# Learned estimates of DFT results for real and hypothetical materials

Calculations on a TmCd$_3$(010) slab (space group Cmcm) with ML-DFT-r2SCAN yield a work function of 3.9 eV.